Estimated by a model fitted to DFT

ML-estimated HSE06 run on 4H-SiC [P63mc], Ag on Si's site next to As on Si's site finished: binding energy (positive if they attract) (Ag_Si(-2) + As_Si(+1) → Ag_Si–As_Si(-1)) = 0.92 eV
estimated HSE06 run on alpha-Al2O3, F_O-Fe_i pair finished: binding energy when E_F lies at the conduction band's bottom = 1.43 eV
surrogate HSE06 run on monoclinic HfO2, complex of substitutional P on the O sublattice and Ta at a Hf site finished: complex binding energy for total charge +2 = 0.14 eV
ML-HSE06 run on monoclinic ZrO2 [P21/c], interstitial Na as a nearest neighbour of an empty O lattice site finished: binding energy (positive if they attract) (Fermi level at mid-gap) = -0.09 eV
surrogate HSE06 run on diamond cubic Si [Fd-3m], interstitial Cu next to interstitial vanadium (V, which isn't a vacancy) finished: binding energy (positive if they attract) (Fermi level at the valence band's top) = -0.34 eV
ML-estimated HSE06 run on wurtzite AlN, Se on N's site next to interstitial N finished: binding energy with pair and constituents neutral = 3.58 eV
estimated r2SCAN run on ZnSe, Ta in interstitial configuration in the +2 charge state, zinc-blende finished: migration barrier = 1.27 eV
estimated HSE06 run on wurtzite ZnO, As_O-In_Zn complex finished: binding energy of the complex formed via As_O(-1) + In_Zn(+1) → As_O–In_Zn(0) = 0.76 eV
surrogate HSE06 run on α-GaN, substitutional Y on the Ga site as a nearest neighbour of the Mn-on-Ga substitution finished: binding energy of the pair in charge state -1 = 0.08 eV
ML-HSE06 run on β-Ga2O3, Li_Ga-V_Ga pair finished: complex binding energy for total charge -5 = -1.68 eV
ML-HSE06 run on Ge-I, Ti at a site normally held by Ge adjacent to a single Ge vacancy finished: binding energy with pair and constituents neutral = 0.82 eV
ML-estimated HSE06 run on α-quartz SiO2, C_O-Na_Si complex (remark: shallow levels aren't counted) finished: ε(+2/+1) referenced to the valence band edge = 2.5 eV
surrogate HSE06 run on SiGe, ordered as zinc blende (the real alloy is random), single K atom replacing Ge next to the F interstitial finished: binding energy for K_Ge(+1) + F_i(+1) → K_Ge–F_i(+2) = 1.05 eV